# Values estimated by a neural network for real and hypothetical materials

Calculations on V on Sr's site in Sr2V2O7 (P-1) with ML-DD-RSH-CAM (remark: further charges may be stable) yield a transition level above valence band (+1/0) of 3.9 eV.
With ML-r2SCAN with HSE06 band edges, we obtain for a C dopant on an O site in Na<sub>4</sub>PbO<sub>4</sub> (P-1) (remark: further charges may be stable) a transition level above valence band (+1/0) of 2.6 eV.
Calculations on antisite As on the Ge sublattice in GeSiSb<sub>2</sub>As<sub>2</sub> (Pbam) with ML-r2SCAN+rVV10 with HSE06 band edges (remark: further charges may be stable) yield a transition level above valence band (+1/0) of 0.8 eV.
Calculations on an O dopant on a S site in Na<sub>2</sub>S (Fm-3m) with ML-r2SCAN with HSE06 band edges (remark: further charges may be stable) yield a transition level above valence band (+1/0) of 0.6 eV.
With ML-r2SCAN with HSE06 band edges, we obtain for a Br dopant on an O site in GaGeO<sub>3</sub> (P-31m) (remark: further charges may be stable) a transition level above valence band (+1/0) of 3.3 eV.
Calculations on a missing O atom in barium platinate (BaPtO3) (Pbca, orthorhombic) with ML-r2SCAN with HSE06 band edges (remark: further charges may be stable) yield a transition level above valence band (+1/0) of 1.0 eV.
Calculations on In on Cd's site in MgCdSi2P4 (I-4) with ML-HSE06 (remark: further charges may be stable) yield a transition level above valence band (+1/0) of 2.1 eV.
Calculations on a C monovacancy in α-Mg<sub>2</sub>C<sub>3</sub> with ML-DD-RSH-CAM (remark: further charges may be stable) yield a transition level above valence band (+1/0) of 1.5 eV.
With ML-DD-RSH-CAM, we obtain for Ru on Mg's site in MgAl2O4 (Pnma) (remark: further charges may be stable) a transition level above valence band (+1/0) of 4.6 eV.
With ML-DD-RSH-CAM, we obtain for antisite Se on the Si sublattice in SiSe<sub>2</sub> (I4<sub>1</sub>/acd) (remark: further charges may be stable) a transition level above valence band (+1/0) of 1.0 eV.
Calculations on O on As's site in BaMg2As2 (P-3m1) with ML-r2SCAN+rVV10 with HSE06 band edges (remark: further charges may be stable) yield a transition level above valence band (+1/0) of 1.5 eV.
Calculations on a Nb dopant on a Te site in Cd<sub>3</sub>O<sub>2</sub>(TeO<sub>3</sub>) (P-1) with ML-r2SCAN with HSE06 band edges (remark: further charges may be stable) yield a transition level above valence band (+1/0) of 2.6 eV.
Calculations on a F dopant on an O site in Ba<sub>6</sub>CdHgO<sub>8</sub> (P-1) with ML-HSE06 (remark: further charges may be stable) yield a transition level above valence band (+1/0) of 2.5 eV.
Calculations on a N dopant on an O site in AlAsO<sub>4</sub> (P3<sub>1</sub>21) with ML-r2SCAN with HSE06 band edges (remark: further charges may be stable) yield a transition level above valence band (+1/0) of 1.4 eV.
Calculations on a Li dopant on a Ca site in Ba<sub>3</sub>Ca<sub>2</sub>Ge<sub>2</sub>N<sub>6</sub> (C2/c) with ML-HSE06 (remark: further charges may be stable) yield a transition level above valence band (+1/0) of 0.1 eV.
Calculations on a Br dopant on an O site in KTP-type AgTiO(PO<sub>4</sub>) with ML-r2SCAN with HSE06 band edges (remark: further charges may be stable) yield a transition level above valence band (+1/0) of 2.7 eV.